To the reader: each result here is what a machine-learned model estimates the named functional would give, not a calculation or measurement. Some random noise has been added.

Evaluating the complex binding energy (sum of the two neutral formation energies minus that of the neutral pair) for the nearest-neighbour configuration of Sb at a site normally held by In and substitutional Br on the As site in InGaAs2 (P-4m2) with ML-estimated HSE06 gives about 0.90 eV.
Result for an overlayer of Au(001) on rutile-type IrO2(100) with Cl at 10.6 atoms per nm² at the buried interface (remark: not checked against measurements), ML-estimated r2SCAN level, work of separation (relaxed separated slabs minus the joined interface, per unit area, with the impurity on its preferred side): 1.20 J/m².
In the case of a pair of adjacent defects in SiGe, ordered as zinc blende (the real alloy is random) comprising one Fe atom in an interstitial position and a single Ta atom replacing Si, the neutral binding energy (referenced to the two isolated neutral defects, positive if pairing is favoured) from ML-estimated HSE06 is about 2.1 eV.
What does ML-estimated r2SCAN give for the segregation energy (dopant energy at the best interface site minus that inside the semiconductor) of substitutional Sn on the Si site at an interface site in the YSe/SiGe(001) stack (remark: an idealized interface)? 0.0 eV.
For reference, the ML-estimated r2SCAN relaxed work of separation (impurity left on the energetically preferred surface) for pseudobrookite-type Ta3N5(110) coated with Ag(111), with a sheet density of 5.3e14 N atoms per cm² at the boundary (remark: not checked against measurements) is 0.1 J/m2.
For a system consisting of substitutional B on the Si site as a nearest neighbour of the La-on-Ge substitution in SiGe (F-43m), the ML-estimated HSE06 pair binding energy (neutral charge states, negative if unbound) is 1.0 eV.
The ML-estimated r2SCAN value of the segregation energy (best interface site versus semiconductor bulk, negative values favour pile-up) for a single Cr interstitial at the boundary between Si(001) and a film of amorphous Zr0.7La0.3O1.85 (remark: an idealized interface; a learned potential made the glass) is about 0.42 eV.
Entry for the As_Si substitutional defect at the junction of ScZn and Si(001) (remark: an idealized interface): ML-estimated r2SCAN segregation energy (final minus initial energy as the dopant leaves the semiconductor interior for the best interface site) = -1.2 eV.
The binding energy for one vanadium atom in an interstitial position directly beside an empty Ga lattice site in zinc-blende GaAs (remark: all defects neutral), according to ML-estimated HSE06, is about 4.5 eV.
ML-estimated r2SCAN | the Co interstitial at the boundary between Ge(110) and a film of Pt (remark: an idealized interface) | interface segregation energy | -1.8 eV
For the defect binding energy (pair and separate parts all uncharged, positive means bound) for one Zn atom adsorbed on the sheet next to the O adatom in monolayer WSe2, the ML-estimated HSE06 value is 0.73 eV.
Checked the ML-estimated HSE06 pairing energy (isolated neutral defects minus neutral pair, positive if bound) for interstitial Co directly beside the Te-on-C substitution in SiC (P63mc) and got 0.0 eV.
The value we adopt for the ML-estimated r2SCAN work of separation after relaxation of Cr(110)/baddeleyite-type ZrO2(111) with 0.62 ML of N between film and substrate (remark: not checked against measurements) is about 0.9 J/m².
We report the ML-estimated r2SCAN bulk-to-interface transfer energy (dopant energy at the best interface site minus that in the semiconductor) for interstitial C at the interface between NbPt2 and SiGe(110) (remark: an idealized interface) as -1.38 eV.
